Estimates, from a fitted model

Columns: ML-estimated average volume per atom [Å³ per atom]; ML-estimated bulk modulus [GPa]; ML-estimated Debye temperature Θ_D [K]; ML-estimated heat conductivity [W/(m K)]; ML-estimated formation enthalpy [eV/at.]
K2O12TiW3 | 14.17, 73, 332, 1.65, -2.46
CCa3Cl2CrN | 18.41, 63, 369, 2.66, -1.48
Pr2PO2 | 18.97, 101, 316, 5.7, -3.01
LuAs4F5Se4 | 22.1, 19.3, 178, 1.09, -1.50
Ba21Bi18Pd4 | 39.0, 33.6, 140, 0.70, -1.04
N6PbSn8 | 18.75, 54, 242, 4.89, 0.09
ZrFe4Ge0.02Si1.98 | 13.11, 156, 466, 10.0, -0.49
La2ICN3 | 20.7, 60, 243, 3.02, -1.38
Ag3CuSi2 | 16.06, 100, 270, 37.4, 0.07
FGe2Pr3S8 | 22.4, 58, 279, 0.99, -1.73
BiOSZn | 18.53, 68, 228, 1.44, -1.00
CuH4Na2O10W2 | 11.02, 53, 341, 2.09, -1.73
H7PbC7Cl5 | 15.28, 11.2, 181, 1.63, -0.22
MgMn2O8P2 (space group C2/c) | 11.69, 89, 524, 2.15, -2.65
F2Fe2O4Ti | 11.52, 123, 522, 4.63, -2.49
CeMgOP | 18.45, 85, 384, 3.48, -2.34
BaFO4Sr2Y | 16.82, 90, 375, 1.40, -3.49
Bi0.55Sb1.45Te2Se (space group R-3m) | 30.8, 44.0, 176, 0.87, -0.17
SnC6O3N4H12Br2 | 11.92, 12.6, 242, 1.30, -0.37
K2SnTe9Ti3 | 31.8, 22.6, 151, 0.53, -0.79
F6H2O4S2Si3 | 14.77, 13.2, 267, 1.89, -2.32
FeNb2Rb3S11 (space group Cc) | 26.3, 20.0, 201, 1.09, -1.00
Be3F12Li2Mn2 (space group P213) | 11.12, 60, 463, 2.26, -3.28
CuS3SrY | 21.6, 62, 304, 1.68, -1.93